Approximate values from a learned model for real and hypothetical materials:

Calculations on Cl3K2Rh in No. 62 with ML-r2SCAN+rVV10 shifted to the HSE06 gap yield a long-wavelength limit of the optical refractive index n_∞ of 1.87.